Machine-learning estimates for real and hypothetical materials

Compound  Method  Interface energy [J/m²]
Au2Pb/GaAs(100) interface  ML-r²SCAN  0.50
Re/Ga2AsP(001) interface  ML-r²SCAN  1.48
Pd/Si(100) interface, with In segregation  ML-r²SCAN  -3.21
Y/ZnO(000-1) interface  ML-r²SCAN  -7.10
TiAl3/InP(100) interface  ML-r²SCAN  0.73
Ru/InGaAs2(001) interface  ML-r²SCAN  1.24
TiCu/Si(110) interface, with H segregation  ML-r²SCAN  -0.25
Sc3CoC4/β-Ga2O3(-201) interface  ML-r²SCAN  -3.94
Ni2Si/AlN(10-10) interface  ML-r²SCAN  2.38
Zr3Ir/Si(111) interface  ML-r²SCAN  -0.49
Ti3Au/O-terminated diamond(100) interface  ML-r²SCAN  -5.30
TaNi2Ga/Ga2AsSb(001) interface  ML-r²SCAN  0.85
Sc3In/GaAs(110) interface  ML-r²SCAN  -1.51
Nb3Ga/CdSe(0001) interface  ML-r²SCAN  0.18
TiIr3/GaN(000-1) interface  ML-r²SCAN  1.59
TiNi2Ga/F-terminated diamond(100) interface  ML-r²SCAN  -2.33
Mo3Os on GaAs(110)  ML-r²SCAN  1.37
Cr3Ge on CdSe(0001)  ML-r²SCAN  1.38
YGa6/SiGe(110) interface  ML-r²SCAN  0.40
Cr on 6H-SiC(0001)  ML-r²SCAN  2.30
Pd3Pb/Si(100) interface, with Sc segregation  ML-r²SCAN  -0.82
Cr3Ga/CdS(0001) interface  ML-r²SCAN  1.14
PdCoO2/AlGaN2(000-1) interface  ML-r²SCAN  -2.65
La4Rh3/α-Ga2O3(0001) interface  ML-r²SCAN  -3.42
MgRh/ZnTe(110) interface  ML-r²SCAN  0.18
CoAl/AlGaSb2(001) interface  ML-r²SCAN  1.23
Ni2Ge/AlGaN2(000-1) interface  ML-r²SCAN  2.14
Ir2P/GaSb(100) interface  ML-r²SCAN  0.68
VIr3/c-BN(110) interface  ML-r²SCAN  4.14
Mo8P5 on Si(001), with segregated In  ML-r²SCAN  1.25
TiSe/c-BN(001) interface  ML-r²SCAN  3.08
RhGa/AlP(110) interface  ML-r²SCAN  0.93